Ta2Nb5P [I4/mmm]
functional: ML-r2SCAN
enthalpy of formation: -0.3 eV per atom

Hg0.375Mg0.625Se/In0.3125Al0.25Ga0.4375As heterostructure, pseudomorphic on InP(001)
functional: ML-HSE06+SOC
remark: this method failed a lab check
band offset CBM(In0.3125Al0.25Ga0.4375As) − CBM(Hg0.375Mg0.625Se): 0.2 eV

HfCo4B4 [P42/n], (001) surface
functional: ML-r2SCAN
surface formation energy: 2.6 J m⁻²

CaSb2F12 [P-1, #2]
functional: ML-r²SCAN and r²SCAN+rVV10
ε∞: 2.1

rock salt-structured NaF(001)/Cu(111) interface
functional: ML-r²SCAN+rVV10 with HSE06 band edges
Schottky barrier height for electrons: 4.3 eV

a-Si3Sb12Te52S33
functional: ML-r²SCAN+D3
remark: a learned potential made the glass
formation energy E_f: 0.0 eV per atom

CrVBO5 [C2/c]
functional: ML-r²SCANh
remark: without LO-TO splitting
ω_max(Γ): 1003 cm⁻¹

GaAs(110) contacted by ErZn12
functional: ML-r2SCAN
γ_int: 0.7 J m⁻²

MgCrO4 [Cmcm, #63], P(Cr)
functional: ML-HSE06
remark: further charges may be stable
(0/-1) thermodynamic transition level above the valence band edge: 1.5 eV

CuPd(110) on KCl(001) (rock salt structure)
functional: ML-r²SCAN+rVV10
remark: this method failed a lab check
interfacial cleavage energy: 0.5 J m⁻²

Sc5Ir6Zn [Immm]
functional: ML-r2SCAN
modulus of rigidity: 83 GPa

Th4GeAs3 [Cmmm]
functional: ML-r2SCAN
resistivity ρ at 300 K: 19 μΩ·cm

Mn6Sc2S9 [P-31m]
functional: ML-r2SCAN
static dielectric constant ε0: 22

Sc2S [P4/nmm]
functional: ML-r²SCAN, from the Fermi surface
mean plasma energy ħω_p: 2.8 eV

La3Ir7Si2 [R-3m, #166]
functional: ML-r2SCAN
intraband plasma frequency: 2.6 eV

diamond(001) contacted by ReSi
functional: ML-r²SCAN with HSE06 band edges
remark: this method failed a lab check
Schottky barrier height for electrons: 4.6 eV

Cd2HgS3 [Cc], neutral S vacancy, S-rich
functional: ML-r²SCAN+rVV10
formation enthalpy: 1.9 eV

SrPo2O2(BO3)2(01-18) slab [R-3m, #166]
functional: ML-r2SCAN
E_vac − E_VBM: 5.9 eV

a-Co28Al26Ni5H41 (mass density 2.040 g cm⁻³)
functional: ML-r2SCAN
remark: a learned potential made the glass
εs: 13

SrCa2O3 [P-3m1, #164], Zn(i)
functional: an ML model of the study of a defect (r²SCAN, against HSE06's band edges, with one trapped carrier's self-interaction removed)
remark: further charges may be stable
defect formation energy E_f (EF at midgap, most favorable chemical potentials): 2.6 eV

amorphous 43.1MgO·19.8La2O3·37.1SiO2
functional: ML-r2SCAN
remark: a learned potential made the glass
formation energy E_f: -3.2 eV per atom

CaSnSe2 [C2/m, #12]
functional: ML-HSE06, on the structure from r²SCAN+rVV10
high-frequency dielectric constant (HSE06): 11

Y2Th4SnSe12 [P21/c], at 300 K
functional: ML-r2SCAN
lattice thermal conductivity κl in the absence of isotopic disorder: 0.9 W m⁻¹ K⁻¹

Tb4Rh7Sn6(110) slab [Im-3m, #229]
functional: ML-r2SCAN
surface formation energy: 1.5 J m⁻²